rubidium disulfide (No. 189), O incorporated on the S sublattice (O_S) / ML-DD-RSH-CAM (remark: further charges may be stable) / trap level Et − Ev (0/-) 3.5 eV